Q: What does ML-DFT-r2SCAN give for YAg12 (Fm-3m, no. 225)?
A: The Im ε_inter at ħω = 1.25 eV is 22.4.

Task: estimate the ML-r²SCAN+U result for NiAlCrO4 (P-62m).
Answer: effective hole mass along the crystallographic c axis 6.1 mₑ

Q: What does ML-DFT-r2SCAN give for Mg2Ga3VTe8 (R-3m)?
A: The stiffness matrix element C12 is 37 GPa.

Q: What does ML-DFT-r2SCAN give for RhNbSe2 (P-6m2, no. 187)?
A: The highest lattice vibrational frequency is 290 cm-1.